# Machine-learning estimates for known or invented materials (not calculations)

Crystal  Space group  Method  low-frequency dielectric constant
TlCrP2O7  P2_1/c  ML-r2SCAN+U and HSE06  10.4
AlAsO4  I-4  ML-r²SCAN  4.02
Cs3GaO3  C2/m  ML-r²SCAN  11.1
Ni2NbBO6  Pnma  ML-r2SCAN+U and HSE06  11.8
BaLu2Ge3O10  P21  ML-r2SCAN and HSE06  10.2
Ba3V2Sn2O12  P3m1  ML-HSE06  23.4
BiZr3Cl15  R3m  ML-r²SCAN  7.1
SbSnTe3  R-3  ML-r2SCAN+rVV10  58.2